Machine-learning estimates, not calculations

Calculations on P-3m1 Sc2C(0001) on C2/m TaTe2(20-1) with surrogate r²SCAN+rVV10 yield an interfacial work of separation of 2.02 J/m².